crystal	space group	functional	result
In3Cu3V2S8	C2	ML-r2SCAN + spin-orbit coupling	coefficient α of the linear-in-k spin splitting in the conduction band 0.1022 eV Å
RbCd2F5	I4/mcm	ML-DFT-HSE06	estimated direct band gap 5.65 eV
Sc5Cu2	I4/mmm	ML-DFT-r2SCAN	absorptive part ε_2 of the interband dielectric function averaged from 800 to 2500 nm 34.5
KSrCl3	R-3	ML-DFT-r2SCAN	E-modulus 19.0 GPa